Estimates for ideal, clean interfaces

tetragonal MoO2(100)/rhombohedral MgPdF6(0001) by ML-r2SCAN+rVV10 (remark: this method failed a lab check: work of separation) → work of separation 1.3 J/m²
trigonal La2O3(0001)/tetragonal CdSiAs2(110) by ML-r2SCAN+rVV10 → work of separation 0.7 J/m²
C2/c LaNbO4(22-1) on I4/mmm Sr4As2O(110) by ML-r2SCAN+rVV10 → work of separation 0.8 J/m²
orthorhombic Pd2B(101)/rhombohedral CdCN2(01-12) by ML-r2SCAN+rVV10 (remark: this method failed a lab check: work of separation) → work of separation 0.8 J/m²
inverse perovskite Ti3InN(100)/defect chalcopyrite ZnIn2Se4(100) by ML-r2SCAN+rVV10 (remark: this method failed a lab check: work of separation) → work of separation 1.9 J/m²
Y2Si2O7(110) with a Li(110) overlayer by ML-r2SCAN+rVV10 (remark: this method failed a lab check: a work of adhesion's change between two substrates) → work of separation 1.2 J/m²
trigonal CaMg2N2(0001)/marcasite-type OsSb2(010) by ML-r2SCAN+rVV10 → work of separation 0.7 J/m²
polar orthorhombic hafnia-structured HfO2(210) with a Sr(001) overlayer by ML-r2SCAN+rVV10 (remark: this method failed a lab check: a work of adhesion's change between two substrates) → work of separation 1.4 J/m²
orthorhombic AuSn4(001)/hexagonal Mg(0001) by ML-r2SCAN+rVV10 → work of separation 1.2 J/m²
face-centered cubic Pt(100)/hexagonal YSi2(10-10) by ML-r2SCAN+rVV10 → work of separation 5.6 J/m²
Fm-3m ScAs(100) on Pnma Ni2Si(001) by ML-r2SCAN+rVV10 → work of separation 2.1 J/m²
face-centered cubic Rh(111)/B1 TbTe(100) by ML-r2SCAN+rVV10 → work of separation 2.8 J/m²